Surrogate-model predictions for possibly hypothetical materials:

Calculations on Pb3UO6 (space group R-3) with ML-r²SCAN yield an optical dielectric constant of 5.24. With ML-r²SCAN, we obtain for Bi₆HfO₈(PO₄)₂ (space group #4) an optical dielectric constant of 4.56. With ML-HSE, we obtain for Ca₃Cu₆Mo₂Pb₃F₃₂ (space group #124) an optical dielectric constant of 2.76. Calculations on SrZn₂As₂ (space group #164) with ML-r²SCAN yield an optical dielectric constant of 10.9. With ML-r²SCAN, we obtain for Cd₂ZnPSBr (space group #9) an optical dielectric constant calculated with r2SCAN of 5.72. With ML-r²SCAN, we obtain for CaSr2O3 (space group Pnma) an optical dielectric constant calculated with r2SCAN of 3.52. With ML-HSE, we obtain for SmInO₃ (space group #194) an optical dielectric constant of 3.85. With ML-PBEsol+U, we obtain for MnVF₆·5H₂O (space group #5) an optical dielectric constant of 2.44. Calculations on V12FeO20 (space group F23) with ML-HSE yield an optical dielectric constant of 6.67. With ML-HSE06, on the structure from r2SCAN+U, we obtain for ScCoO3 (space group P-6m2) an electronic contribution to the relative permittivity at the HSE06 level of 5.55. Calculations on Mn4Ni2O9 (space group P-3c1) with ML-HSE06, on the structure from r2SCAN+U yield an electronic contribution to the relative permittivity at the HSE06 level of 8.1. With ML-r2SCAN and r2SCAN+rVV10, we obtain for RbCu₂TaPo₄ (space group #40) an optical dielectric constant of 8.2. With ML-r2SCAN and r2SCAN+rVV10, we obtain for Cu₃TaTe₃S (space group #160) an optical dielectric constant of 7.97. With ML-r2SCANh, we obtain for SrHgSi₂P₄ (space group #82) an optical dielectric constant of 9.9. With ML-PBEsol+U, we obtain for Mg4TiWO6 (space group P-3m1) an optical dielectric constant of 5.60. With ML-r2SCAN and r2SCAN+rVV10, we obtain for CaMgS₂ (space group #141) an optical dielectric constant of 4.86.